Estimated by a model fitted to DFT

surrogate HSE06 predicts that the In_La-Nb_La pair in hexagonal La2O3 has a binding energy of the complex formed via In_La(0) + Nb_La(+2) → In_La–Nb_La(+2) of 0.37 eV.
surrogate HSE06 predicts that a nearest-neighbor pair of S replacing an O atom and a Lu atom occupying a Hf site in polar orthorhombic HfO2 (remark: shallow levels aren't counted) has a +5/+3 thermodynamic level below the CBM of 4.93 eV.
surrogate r2SCAN predicts that Hf_i carrying total charge +4 in Si (diamond-cubic) has a migration barrier of 1.53 eV.
estimated HSE06 predicts that a nearest-neighbor pair of a zinc atom occupying an aluminum site and lithium at an aluminum site in corundum (Al2O3) (remark: shallow levels aren't counted) has a position of the +2/+1 level above the VBM of 0.23 eV.
surrogate HSE06 predicts that B on Zr's site next to C on O's site in monoclinic ZrO2 has a binding energy of the complex formed via B_Zr(-1) + C_O(+6) → B_Zr–C_O(+5) of 3.82 eV.
ML-estimated HSE06 gives the nearest-neighbour configuration of interstitial F and a single B atom replacing Ge in diamond-cubic Ge in Fd-3m (remark: shallow levels aren't counted) a transition level below conduction band (0/-2) of 0.17 eV.
ML-predicted HSE06 predicts that Ti at a Cu site next to W in place of one Cu atom in cuprite Cu2O (remark: shallow levels aren't counted) has a ε(+1/0) above the valence band maximum of 1.36 eV.
estimated HSE06 gives a complex of phosphorus at a silicon site and the carbon vacancy in 4H-SiC a complex binding energy with E_F at the conduction band's bottom of 2.44 eV.
ML-predicted HSE06 predicts that a complex of a P atom occupying a Si site and a Be atom at an interstitial site in α-quartz SiO2 (remark: shallow levels aren't counted) has a transition level above valence band (+1/-1) of 6.53 eV.
ML-predicted HSE06 predicts that Ga on Mo's site next to Zn on Mo's site in 2H-MoS2 in P63/mmc has a binding energy of the neutral pair of 0.69 eV.
surrogate HSE06 gives a nearest-neighbor pair of titanium replacing an indium atom and gallium in place of one oxygen atom in bixbyite In2O3 (remark: shallow levels aren't counted) a location of ε(+4/+2) above the valence band edge of 1.54 eV.
ML-estimated HSE06 gives a nearest-neighbor pair of interstitial Cu and Sb substituting for Ga in wurtzite GaN a binding energy, neutral complex from neutral partners of 1.58 eV.
ML-predicted HSE06 gives the nearest-neighbour configuration of N substituting for O and one Cl atom in place of a host O atom in wurtzite BeO in P63mc a charge-conserving binding energy for Cl_O(+1) + N_O(0) → Cl_O–N_O(+1) of 0.23 eV.
ML-HSE06 predicts that a complex of a Mg_Hf substitution and a Cu atom at an interstitial site in HfZrO4 in Pc (an ordered alloy) has a binding energy (positive if they attract) (between neutral defects) of 6.78 eV.
ML-predicted HSE06 predicts that the first-neighbour pair formed by Sb at a site normally held by Ge and S substituting for O in argutite (GeO2) has a reaction energy gain for S_O(+2) + Sb_Ge(+1) → S_O–Sb_Ge(+3) of -0.72 eV.
ML-predicted HSE06 predicts that an interstitial N atom and the Ca_Al substitutional defect side by side in w-AlN (remark: shallow levels aren't counted) has a transition level above valence band (+1/0) of 1.22 eV.